# Properties predicted by machine learning for real and hypothetical materials (not first-principles results)

* Al0.6875Ga0.3125As0.1875Sb0.8125–InGaSb (In fraction 0.6875) heterointerface grown on GaSb(110): ML-HSE06+SOC (remark: this method failed a lab check) conduction band offset ΔEc (positive if lower in Al0.6875Ga0.3125As0.1875Sb0.8125) -0.5 eV
* In0.1875Al0.5625Ga0.25As0.9375Sb0.0625–Zn0.25Cd0.125Mg0.625Se heterointerface grown on Ge(110): ML-HSE06+SOC (remark: this method failed a lab check) conduction band offset ΔEc (positive if lower in In0.1875Al0.5625Ga0.25As0.9375Sb0.0625) -0.1 eV
* In0.25Al0.75As0.875Sb0.125/Al0.625Ga0.375As0.4375Sb0.5625 on In0.75Al0.25As(110): ML-HSE06+SOC (remark: this method failed a lab check) conduction band offset ΔEc (positive if lower in In0.25Al0.75As0.875Sb0.125) 0.4 eV
* InP–In0.1875Al0.8125As0.125Sb0.875 heterointerface grown on AlP0.375Sb0.625(001): ML-HSE06+SOC (remark: this method failed a lab check) conduction band offset ΔEc (positive if lower in InP) 0.6 eV